Rough figures, taken from calculations and perturbed at random

Within approximate HSE06, the $\mathrm{P_{Ge}}$–$\mathrm{V_{Si}}$ center in zinc-blende SiGe (F$\bar{4}$3m) (ordered arrangement of the alloy atoms) is found to have an E$_{b}$ (($\mathrm{P_{Ge}}$-$\mathrm{V_{Si}}$)$^{•}$ from $\mathrm{P_{Ge}}^{•}$ + $\mathrm{V_{Si}}^{×}$, positive if bound) of 1.1 eV.

Pt migration by the interstitial mechanism in TiO2 (I41/amd) (anatase, charge +2) was studied in approximate r2SCAN, where its three-dimensional migration energy equals 2.25 eV.

Within approximate HSE06, the $\mathrm{Be_{Ga}}$–$\mathrm{V_{Sb}}$ center in zinc-blende gallium(III) antimonide (F$\bar{4}$3m) (remark: v_Sb can rearrange into a lower defect) is found to have an E$_{b}$ (($\mathrm{Be_{Ga}}$-$\mathrm{V_{Sb}}$)$^{••}$ from $\mathrm{Be_{Ga}}$′ + $\mathrm{V_{Sb}}^{•}$ + 2 h⁺, positive if bound) of 0.46 eV.

Within approximate HSE06, Ca on Zr's site next to N on O's site in monoclinic ZrO2 (P21/c) (remark: the host may rearrange around Ca_Zr(0); the host may rearrange around N_O(+3)) is found to have an E$_{b}$ (($\mathrm{Ca_{Zr}}$-$\mathrm{N_{O}}$)$^{•••}$ from $\mathrm{Ca_{Zr}}^{×}$ + $\mathrm{N_{O}}^{•••}$, positive if bound) of 2.28 eV.